Task: estimate the ML-HSE result for AlGaSi3GeAs3 (C2/m).
Answer: predicted band gap 1.21 eV

Q: What does ML-r²SCAN give for La8Ni4N4Cl2O9 (Immm)?
A: The predicted band gap is 0.12 eV.